amorphous Sc-Sr-O (cation ratio Sc:Sr = 61:39) was studied in ML-r2SCAN with HSE06's shift (remark: a learned potential made the glass; this method failed a lab check), where its estimated Tauc band gap equals 5.1 eV.
Within ML-r2SCAN with HSE06's shift, amorphous Nb-doped Al2O3 (12 cation % Nb) (remark: a learned potential made the glass; this method failed a lab check) is found to have an estimated Tauc band gap of 4.5 eV.
Within ML-r2SCAN with HSE06's shift, amorphous Ta-Bi-Ti-Pb-O (cation ratio Ta:Bi:Ti:Pb = 47:21:16:16) (remark: a learned potential made the glass; this method failed a lab check) is found to have an estimated Tauc band gap of 4.0 eV.
Within ML-r2SCAN with HSE06's shift, amorphous Si-B-Zn-O (cation ratio Si:B:Zn = 66:27:7) (remark: a learned potential made the glass; this method failed a lab check) is found to have an estimated Tauc band gap of 6.7 eV.
amorphous (Hf0.82Ti0.14Si0.04)O2 was studied in ML-r2SCAN with HSE06's shift (remark: a learned potential made the glass; this method failed a lab check), where its estimated Tauc band gap equals 4.4 eV.
amorphous Si-K-P-O (cation ratio Si:K:P = 45:36:19) was studied in ML-r2SCAN with HSE06's shift (remark: a learned potential made the glass; this method failed a lab check), where its estimated Tauc band gap equals 6.5 eV.
amorphous Ge-Ti-Nb-Bi-O (cation ratio Ge:Ti:Nb:Bi = 69:13:12:6) was studied in ML-r2SCAN with HSE06's shift (remark: a learned potential made the glass; this method failed a lab check), where its estimated Tauc band gap equals 4.7 eV.
amorphous Nb58Al27Y15 oxynitride with 30% N was studied in ML-r2SCAN with HSE06's shift (remark: a learned potential made the glass; this method failed a lab check), where its estimated Tauc band gap equals 3.4 eV.